{"compound": "amorphous Ge16In7Se77", "method": "ML-r2SCAN+rVV10", "remark": "a learned potential made the glass", "ρ [g/cm3]": 4.42}
{"compound": "Sn29Se71 glass", "method": "ML-r2SCAN+rVV10", "remark": "a learned potential made the glass", "ρ [g/cm3]": 4.91}
{"compound": "88.1SiO2·8.3ZrO2·3.6Al2O3 glass", "method": "ML-r2SCAN+rVV10", "remark": "a learned potential made the glass", "ρ [g/cm3]": 2.43}
{"compound": "W16Sb48Te36 glass", "method": "ML-r2SCAN+rVV10", "remark": "a learned potential made the glass", "ρ [g/cm3]": 6.77}
{"compound": "amorphous Au63Si31Al6 oxide", "method": "ML-r2SCAN+rVV10", "remark": "a learned potential made the glass", "ρ [g/cm3]": 6.30}
{"compound": "42GeO2·36ZnO·22SiO2 glass", "method": "ML-r2SCAN+rVV10", "remark": "a learned potential made the glass", "ρ [g/cm3]": 4.09}
{"compound": "amorphous Ba29Ti27Hf26Si18 oxide", "method": "ML-r2SCAN+rVV10", "remark": "a learned potential made the glass", "ρ [g/cm3]": 5.39}
{"compound": "Na80Al12N8 glass", "method": "ML-r²SCAN", "remark": "a learned potential made the glass", "ρ [g/cm3]": 2.41}
{"compound": "64.7SnO2·19.8Bi2O3·15.6ZnO glass", "method": "ML-r2SCAN+rVV10", "remark": "a learned potential made the glass", "ρ [g/cm3]": 7.20}
{"compound": "Al0.72Si0.16Sc0.12O0.632N0.632 glass", "method": "ML-r2SCAN+rVV10", "remark": "a learned potential made the glass", "ρ [g/cm3]": 3.17}
{"compound": "Ge33Sb21Te46 glass", "method": "ML-r2SCAN+rVV10", "remark": "a learned potential made the glass", "ρ [g/cm3]": 5.67}
{"compound": "59GeO2·16.7In2O3·11.5Ga2O3·12.8SnO2 glass", "method": "ML-r2SCAN+rVV10", "remark": "a learned potential made the glass", "ρ [g/cm3]": 5.39}
{"compound": "amorphous Si67Pt19Fe14 oxide", "method": "ML-r2SCAN+rVV10", "remark": "a learned potential made the glass", "ρ [g/cm3]": 3.43}
{"compound": "70.1ZrO2·29.9Ga2O3 glass", "method": "ML-r2SCAN+rVV10", "remark": "a learned potential made the glass", "ρ [g/cm3]": 5.33}
{"compound": "amorphous Si56Na40Ni4 oxide", "method": "ML-r2SCAN+rVV10", "remark": "a learned potential made the glass", "ρ [g/cm3]": 2.43}
{"compound": "glassy Ni60Fe30Ti10", "method": "ML-r²SCAN", "remark": "a learned potential made the glass", "ρ [g/cm3]": 8.11}
{"compound": "58.7La2O3·41.3HfO2 glass", "method": "ML-r2SCAN+rVV10", "remark": "a learned potential made the glass", "ρ [g/cm3]": 7.00}
{"compound": "glassy Mo86W14", "method": "ML-r²SCAN", "remark": "a learned potential made the glass", "ρ [g/cm3]": 11.18}
{"compound": "amorphous Hf73Al18Nb9 oxide", "method": "ML-r2SCAN+rVV10", "remark": "a learned potential made the glass", "ρ [g/cm3]": 8.17}
{"compound": "46.2ZrO2·33.8TiO2·17.4HfO2·2.6Bi2O3 glass", "method": "ML-r2SCAN+rVV10", "remark": "a learned potential made the glass", "ρ [g/cm3]": 5.93}
{"compound": "73Nb2O5·18Ga2O3·9Lu2O3 glass", "method": "ML-r2SCAN+rVV10", "remark": "a learned potential made the glass", "ρ [g/cm3]": 4.72}
{"compound": "42.9Nb2O5·57.1SiO2 glass", "method": "ML-r2SCAN+rVV10", "remark": "a learned potential made the glass", "ρ [g/cm3]": 3.37}
{"compound": "32.1Ga2O3·17.2In2O3·26.9ZnO·23.9SnO2 glass", "method": "ML-r2SCAN+rVV10", "remark": "a learned potential made the glass", "ρ [g/cm3]": 5.99}
{"compound": "In33P4Te63 glass", "method": "ML-r2SCAN+rVV10", "remark": "a learned potential made the glass", "ρ [g/cm3]": 5.69}